Estimates, from a fitted model

# ML-estimated E_g^dir [electronvolts]; ML-estimated bulk modulus [GPa]
LaMoN₃ = 1.9 161
Se0.81Te0.19 (space group P3121) = 1.3 17.3
BiS0.53Se0.47I = 1.5 23.5
Al₀.₄₁Y₀.₅₉N = 3.0 152
Zn0.5Ge0.5S = 2.3 36.8
MnTeO4 (space group Pbcn) = 2.3 118
SiB₁₁H₁₅C₄Br₅.₁Cl₀.₉ = 4.9 13.1
SrCa₂TbP₃ = 1.5 56